* Zn0.5625Cd0.4375Se/GaAs on GaAs(001): ML-HSE06 + SOC (remark: this method failed a lab check) ΔE_c (GaAs relative to Zn0.5625Cd0.4375Se) 0.27 eV
* Al0.1875Ga0.8125As0.0625Sb0.9375/Hg0.5Cd0.5S0.8125Te0.1875 heterostructure, coherently strained to (001)-oriented GaSb: ML-HSE06 + SOC (remark: this method failed a lab check) ΔE_c (Hg0.5Cd0.5S0.8125Te0.1875 relative to Al0.1875Ga0.8125As0.0625Sb0.9375) -0.99 eV
* Zn0.75Mg0.25O/Zn0.8125Cd0.1875O heterostructure, coherently strained to (10−10)-oriented GaN: ML-HSE06 + SOC (remark: this method failed a lab check) ΔE_c (Cd0.1875Zn0.8125O relative to Mg0.25Zn0.75O) -0.73 eV
* GaAs/Zn0.3125Mg0.6875S0.5Se0.5 heterostructure, coherently strained to (001)-oriented Al0.5625Ga0.4375P: ML-HSE06 + SOC (remark: this method failed a lab check) ΔE_c (Zn0.3125Mg0.6875S0.5Se0.5 relative to GaAs) 0.04 eV
* AlP/AlAs0.875P0.125 on GaAs(001): ML-HSE06 + SOC (remark: this method failed a lab check) ΔE_c (AlAs0.875P0.125 relative to AlP) 0.38 eV
* Ga0.75Al0.25P/AlP heterostructure, coherently strained to (001)-oriented GaP: ML-HSE06 + SOC (remark: this method failed a lab check) ΔE_c (AlP relative to Al0.25Ga0.75P) -0.48 eV
* InAs/In0.4375Al0.5625As0.4375Sb0.5625 heterostructure, coherently strained to (001)-oriented GaSb: ML-HSE06 + SOC (remark: this method failed a lab check) ΔE_c (In0.4375Al0.5625As0.4375Sb0.5625 relative to InAs) 1.00 eV
* Cd0.9375Zn0.0625Te/Hg0.25Zn0.25Cd0.5Te heterostructure, coherently strained to (110)-oriented CdTe: ML-HSE06 + SOC (remark: this method failed a lab check) ΔE_c (Hg0.25Zn0.25Cd0.5Te relative to Zn0.0625Cd0.9375Te) -0.32 eV
* Ge0.375Si0.625/Mg0.75Cd0.25S heterostructure, coherently strained to (001)-oriented Si0.25Ge0.75: ML-HSE06 + SOC (remark: this method failed a lab check) ΔE_c (Cd0.25Mg0.75S relative to Si0.625Ge0.375) 0.34 eV
* In0.6875Al0.1875Ga0.125As/Hg0.0625Cd0.9375Se heterostructure, coherently strained to (110)-oriented InP: ML-HSE06 + SOC (remark: this method failed a lab check) ΔE_c (Cd0.9375Hg0.0625Se relative to In0.6875Al0.1875Ga0.125As) -0.23 eV
* Cd0.8125Zn0.1875Se/AlSb heterostructure, coherently strained to (001)-oriented InP: ML-HSE06 + SOC (remark: this method failed a lab check) ΔE_c (AlSb relative to Zn0.1875Cd0.8125Se) 0.97 eV
* AlSb0.5As0.5/MgTe0.625S0.375 heterostructure, coherently strained to (001)-oriented InP: ML-HSE06 + SOC (remark: this method failed a lab check) ΔE_c (MgS0.375Te0.625 relative to AlAs0.5Sb0.5) 0.15 eV
* GaSb0.1875As0.8125/Si0.125Ge0.75Sn0.125 heterostructure, coherently strained to (001)-oriented InAs0.3125Sb0.6875: ML-HSE06 + SOC (remark: this method failed a lab check) ΔE_c (Si0.125Ge0.75Sn0.125 relative to GaAs0.8125Sb0.1875) 0.01 eV
* InP0.25As0.75/In0.25Al0.6875Ga0.0625As heterostructure, coherently strained to (001)-oriented InAs0.9375P0.0625: ML-HSE06 + SOC (remark: this method failed a lab check) ΔE_c (In0.25Al0.6875Ga0.0625As relative to InAs0.75P0.25) 0.76 eV
* Al0.375In0.625Sb/Ga0.625In0.375Sb heterostructure, coherently strained to (001)-oriented InP: ML-HSE06 + SOC (remark: this method failed a lab check) ΔE_c (In0.375Ga0.625Sb relative to In0.625Al0.375Sb) -0.12 eV
* Ga0.1875Al0.8125As/In0.1875Al0.8125As0.375Sb0.625 heterostructure, coherently strained to (110)-oriented GaSb: ML-HSE06 + SOC (remark: this method failed a lab check) ΔE_c (In0.1875Al0.8125As0.375Sb0.625 relative to Al0.8125Ga0.1875As) 0.68 eV
* Al0.5Ga0.5As0.0625Sb0.9375/Al0.8125Ga0.1875Sb on InP(001): ML-HSE06 + SOC (remark: this method failed a lab check) ΔE_c (Al0.8125Ga0.1875Sb relative to Al0.5Ga0.5As0.0625Sb0.9375) -0.11 eV
* Ga0.9375In0.0625P/Al0.375Ga0.625As0.625Sb0.375 heterostructure, coherently strained to (001)-oriented ZnS: ML-HSE06 + SOC (remark: this method failed a lab check) ΔE_c (Al0.375Ga0.625As0.625Sb0.375 relative to In0.0625Ga0.9375P) -0.28 eV
* In0.75Ga0.25As/In0.0625Ga0.9375As0.6875Sb0.3125 on GaSb(001): ML-HSE06 + SOC (remark: this method failed a lab check) ΔE_c (In0.0625Ga0.9375As0.6875Sb0.3125 relative to In0.75Ga0.25As) 0.27 eV
* Al0.1875In0.8125As0.4375P0.5625/Cd0.75Hg0.25S heterostructure, coherently strained to (001)-oriented GaAs: ML-HSE06 + SOC (remark: this method failed a lab check) ΔE_c (Hg0.25Cd0.75S relative to Al0.1875In0.8125As0.4375P0.5625) -0.72 eV
* Ge0.71875Si0.28125/Ge0.125Si0.875 heterostructure, coherently strained to (110)-oriented Si0.75Ge0.25: ML-HSE06 + SOC (remark: this method failed a lab check) ΔE_c (Si0.875Ge0.125 relative to Si0.28125Ge0.71875) -0.21 eV
* In0.9375Ga0.0625As0.1875P0.8125/In0.125Al0.875As on GaAs0.5Sb0.5(001): ML-HSE06 + SOC (remark: this method failed a lab check) ΔE_c (In0.125Al0.875As relative to In0.9375Ga0.0625As0.1875P0.8125) 0.51 eV
* Zn0.125Cd0.625Mg0.25Te/Mg0.6875Cd0.3125Te heterostructure, coherently strained to (001)-oriented CdTe: ML-HSE06 + SOC (remark: this method failed a lab check) ΔE_c (Cd0.3125Mg0.6875Te relative to Zn0.125Cd0.625Mg0.25Te) 0.38 eV
* Ga0.75Al0.25N/Ga0.8125In0.1875N heterostructure, coherently strained to (0001)-oriented ZnO: ML-HSE06 + SOC (remark: this method failed a lab check) ΔE_c (In0.1875Ga0.8125N relative to Al0.25Ga0.75N) -0.74 eV
* Ga0.5In0.5As/AlP0.75As0.25 heterostructure, coherently strained to (001)-oriented GaAs: ML-HSE06 + SOC (remark: this method failed a lab check) ΔE_c (AlAs0.25P0.75 relative to In0.5Ga0.5As) 0.13 eV
* In0.5Al0.1875Ga0.3125As/AlAs0.6875P0.3125 on GaAs(001): ML-HSE06 + SOC (remark: this method failed a lab check) ΔE_c (AlAs0.6875P0.3125 relative to In0.5Al0.1875Ga0.3125As) 0.17 eV
* InP0.4375As0.5625/Si0.4375Ge0.4375Sn0.125 heterostructure, coherently strained to (110)-oriented GaAs: ML-HSE06 + SOC (remark: this method failed a lab check) ΔE_c (Si0.4375Ge0.4375Sn0.125 relative to InAs0.5625P0.4375) 0.21 eV
* Ge/In0.0625Al0.75Ga0.1875As heterostructure, coherently strained to (001)-oriented ZnSe: ML-HSE06 + SOC (remark: this method failed a lab check) ΔE_c (In0.0625Al0.75Ga0.1875As relative to Ge) 0.14 eV
* Ga0.4375In0.5625As/Hg0.5Cd0.5S0.8125Te0.1875 heterostructure, coherently strained to (001)-oriented InP: ML-HSE06 + SOC (remark: this method failed a lab check) ΔE_c (Hg0.5Cd0.5S0.8125Te0.1875 relative to In0.5625Ga0.4375As) -0.33 eV
* CdTe0.4375S0.5625/AlSb0.8125P0.1875 heterostructure, coherently strained to (001)-oriented Al0.1875Ga0.8125Sb: ML-HSE06 + SOC (remark: this method failed a lab check) ΔE_c (AlP0.1875Sb0.8125 relative to CdS0.5625Te0.4375) 0.75 eV
* InAs/In0.3125Al0.4375Ga0.25As heterostructure, coherently strained to (001)-oriented InP: ML-HSE06 + SOC (remark: this method failed a lab check) ΔE_c (In0.3125Al0.4375Ga0.25As relative to InAs) 0.65 eV
* Al0.0625Ga0.9375As0.5Sb0.5/InAs heterostructure, coherently strained to (001)-oriented In0.5625Al0.4375P: ML-HSE06 + SOC (remark: this method failed a lab check) ΔE_c (InAs relative to Al0.0625Ga0.9375As0.5Sb0.5) -0.81 eV